Surrogate-model predictions

estimated r2SCAN+rVV10 predicts that AlSb (110)/GdAlO3 (001) has a separation work of 1.1 J/m².

estimated r2SCAN+rVV10 gives Pd (100)/HfW2 (111) a separation work of 5.7 J/m².

estimated r2SCAN+rVV10 gives bcc W (100)/Er (0001) a separation work of 4 J/m².

estimated r2SCAN+rVV10 predicts that I4/m Ti5Te4(110) on Pnma PdSi(011) has a separation work of 1.1 J/m².

estimated r2SCAN+rVV10 predicts that P6/mmm YSi2(10-11) on P63/m LaBr3(10-10) (remark: this method failed a lab check: work of separation) has a separation work of 0.3 J/m².

estimated r2SCAN+rVV10 predicts that VB2 (10-11)/SiGe (110) (remark: this method failed a lab check: work of separation) has a separation work of 2.1 J/m².

estimated r2SCAN+rVV10 gives TaVO5 (100)/GeS (100) a separation work of 0.2 J/m².

estimated r2SCAN+rVV10 gives TmTl (110)/rhombohedral GeTe (11-20) (remark: this method failed a lab check: work of separation) a separation work of 1.4 J/m².

estimated r2SCAN+rVV10 predicts that Cu (111)/BaBiO3 (111) (remark: this method failed a lab check: work of separation) has a separation work of 1.8 J/m².

estimated r2SCAN+rVV10 gives HoHg (111)/ZrGe2 (021) a separation work of 2.4 J/m².

estimated r2SCAN+rVV10 predicts that TiRu (111)/MgCu2 (111) has a separation work of 3.6 J/m².

estimated r2SCAN+rVV10 gives RuAs2 (101)/CsHgF3 (100) a separation work of 1.5 J/m².

estimated r2SCAN+rVV10 predicts that NiAs (10-10)/WSi2 (001) has a separation work of 1.9 J/m².

estimated r2SCAN+rVV10 predicts that Mo2N (001)/NaMgAs (001) (remark: this method failed a lab check: work of separation) has a separation work of 0.9 J/m².

estimated r2SCAN+rVV10 gives P6/mmm TaB2(0001) on Cmcm Pd3S(001) a separation work of 4.2 J/m².

estimated r2SCAN+rVV10 gives Gd2BiO2 (101)/MgTiO3 (01-12) (remark: this method failed a lab check: work of separation) a separation work of 1.6 J/m².

estimated r2SCAN+rVV10 predicts that PdF4 (110)/SrCl2 (111) has a separation work of 0.7 J/m².

estimated r2SCAN+rVV10 gives Sr2NI (10-14)/RuAl2 (001) a separation work of 1 J/m².

estimated r2SCAN+rVV10 predicts that Pt3Ge2 (100)/NdHg (110) has a separation work of 3.1 J/m².

estimated r2SCAN+rVV10 gives TiAl (001)/NiMnSb (110) a separation work of 3.7 J/m².

estimated r2SCAN+rVV10 predicts that Bi3Se4 (0001)/NbSb2 (10-1) has a separation work of 0.3 J/m².

estimated r2SCAN+rVV10 predicts that Sc-ended aluminium diboride-type ScB2 (11−21) covered by Cu (111) (remark: this method has passed no lab check, and failed one on pairs that react) has an ideal work of separation (W_sep) of 2.4 J/m².

estimated r2SCAN+rVV10 predicts that MnPd (110)/FeB (110) has a separation work of 3.3 J/m².

estimated r2SCAN+rVV10 gives P4/mmm MnPt(110) on Cmmm BiTi8O7(010) a separation work of 2.4 J/m².